Within ML-r²SCAN with HSE06's shift, Si0.72Y0.23B0.05O0.639N0.814 glass (remark: a learned potential made the glass; this method failed a lab check) is found to have an estimated Tauc gap of 4.57 eV.

Within ML-r²SCAN+rVV10, Fr2PtSe5 (P4/mmm) is found to have a hole mass of 1.14 m_e.

A Ti-on-Nb antisite defect in titanium niobium oxide (Cm, #8) was studied in ML-r²SCAN with HSE06 band edges (remark: further charges may be stable), where its transition level above valence band (+1/0) equals 0.74 eV.

Within ML-r²SCAN with HSE06 band edges, N on the O site in Sm2CdPdO6 (P21/c, #14) (remark: further charges may be stable; 4f levels left out) is found to have a transition level above valence band (0/-1) of 1.82 eV.

the a-SiO2/a-HfO2 heterostructure with a ternary oxide interlayer of 75 cation% Ba and 25 cation% Ga was studied in ML-r²SCAN (remark: a learned potential made the glass; this method failed a lab check; the HfO2 is largely crystalline), where its threshold shift equals -1.064 V.

Sr2Au5Ga2 (P4/mmm, #123) was studied in ML-r²SCAN, where its plasma frequency equals 5.27 eV.

the interface between Pd (111) and TiO2-terminated SrTiO3 (001) (cubic perovskite type) was studied in ML-r²SCAN+rVV10 with HSE06 band edges, where its electron barrier equals 0.79 eV.

The (11-20) facet of LiAsTe2 (R-3, #148) (from the bulk band edges) was studied in ML-HSE06, where its ionization energy equals 5.41 eV.